SrTiO3(100)/GdInO3(10-10) junction / ML-r2SCAN+rVV10 (remark: this method failed a lab check) / work of separation 1.87 J/m2
trigonal VZn2Ge2F18 [P3m1] / ML-r2SCAN+U+rVV10 and HSE06 / ε_inf 2.34
1L-MoTe2 in contact with Pb(110) / ML-r2SCAN+rVV10 / unrelaxed W_sep 0.43 J/m2
Pd(100)/Ba3Nb2O8(0001) Schottky contact / ML-r2SCAN+rVV10 with HSE06 band edges (remark: this method failed a lab check) / Schottky barrier Φn 2.93 eV
GdAlO3(100)/YF3(010) heterostructure / ML-r2SCAN+rVV10 with HSE06 band edges (remark: 4f levels left out) / valence-band offset (GdAlO3 minus YF3) 2.81 eV
Na2Ni3As5 [R-3m] / ML-r2SCAN / heat of formation -0.34 eV per atom
triclinic Ba2MgNiClF7 [P1] / ML-r2SCAN / me* 30 m₀
interface of CdMgS (6.25% Cd) with Cd0.5Mg0.5S0.3125Se0.3125Te0.375, coherently strained to (001)-oriented Zn0.125Cd0.875Se / ML-HSE06+SOC (remark: this method failed a lab check) / conduction-band offset (Cd0.5Mg0.5S0.3125Se0.3125Te0.375 minus Cd0.0625Mg0.9375S) -0.54 eV
monolayer GaS on Pt3Sn(111) / ML-r2SCAN+rVV10 / unrelaxed W_sep 0.42 J/m2
LaNiIrAs2 [P4/nmm], (113) surface / ML-RPBE / energy of oxygen adsorption with the revised Perdew–Burke–Ernzerhof (RPBE) functional 0.01 eV
Pca21 HfO2(110) on R-3m Ba2PCl(0001) / ML-r2SCAN+rVV10 with HSE06 band edges / valence-band offset (HfO2 minus Ba2PCl) -3.61 eV
orthorhombic CaIn2Cl4 [Pbam] / ML-r2SCAN+rVV10 / shear modulus G 7.3 GPa
I4/mmm La2BiO2(101) on Cmc21 Si2N2O(110) / ML-r2SCAN+rVV10 with HSE06 band edges (remark: this method failed a lab check) / Schottky barrier Φn 3.59 eV
RuAl(110)/N-terminated Ta2N(−12−11) (ε-Fe2N structure) / ML-r2SCAN+rVV10 (remark: this method failed a lab check) / work of separation 3.74 J/m2
interface of AlGaAs (25% Al) with In0.125Ga0.875As0.6875Sb0.3125, coherently strained to (001)-oriented InP / ML-HSE06+SOC (remark: this method failed a lab check) / valence-band offset (Al0.25Ga0.75As minus In0.125Ga0.875As0.6875Sb0.3125) -0.28 eV
Mn6SiGe3Pt [C2] / ML-r2SCAN / plasma frequency ωp 2.42 eV